Surrogate-model predictions

1. CuAu-I ordered InGaAs2 in P-4m2, Be on In's site next to Zn on In's site, an ordered alloy: surrogate hybrid DFT (HSE06) association energy for neutral defects (> 0 is attractive) -0.32 eV
2. Si, nearest-neighbor Fe(i)–C(i) pair: estimated hybrid DFT (HSE06) association energy for neutral defects (> 0 is attractive) 1.5 eV
3. α-Al2O3 in R-3c, nearest-neighbor K(i)–H(i) pair: ML-hybrid DFT (HSE06) association energy for Fermi level in the middle of the gap (> 0 is attractive) -0.1 eV
4. monoclinic HfO2 in P2_1/c, nearest-neighbor Mn(i)–Ag(Hf) pair: estimated hybrid DFT (HSE06) (remark: shallow levels aren't counted) E_CBM - E(2−/3−) 1.33 eV
5. zinc-blende SiGe, nearest-neighbor Sn(Si)–As(Si) pair, ordered arrangement of the alloy atoms: ML-estimated hybrid DFT (HSE06) association energy for (As(Si)-Sn(Si)) (q = +1) formed from As(Si) (q = +1) + Sn(Si) (q = 0) (> 0 is attractive) 0.01 eV
6. α-quartz SiO2 in P3_221, nearest-neighbor Be(i)–N(O) pair: ML-predicted hybrid DFT (HSE06) (remark: shallow levels aren't counted) E(2+/1+) - E_VBM 0.32 eV
7. InP, nearest-neighbor Cl(i)–Cl(P) pair: ML-predicted hybrid DFT (HSE06) (remark: shallow levels aren't counted) E_CBM - E(3+/1+) 1.29 eV
8. tetragonal GeO2, nearest-neighbor Zn(Ge)–Sn(Ge) pair: ML-hybrid DFT (HSE06) association energy for (Sn(Ge)-Zn(Ge)) (q = 0) formed from Sn(Ge) (q = 0) + Zn(Ge) (q = 0) (> 0 is attractive) 0.12 eV